Calculated results with some random noise added

With approximate DFT-HSE06, we obtain for a Ca atom occupying a Hf lattice site complexed with a S atom occupying an O lattice site (CaHf–SO) in m-hafnium oxide a binding energy (positive if they attract) (Ca_Hf(-2) + S_O(0) → Ca_Hf–S_O(-2)) of 0.07 eV.
With approximate DFT-HSE06, we obtain for a C atom occupying an Al lattice site complexed with a Si atom occupying an Al lattice site (CAl–SiAl) in sapphire (alumina) (remark: the host may rearrange around C_Al(-2)) a binding energy (positive if they attract) (C_Al(-2) + Si_Al(+1) → C_Al–Si_Al(-1)) of 1.24 eV.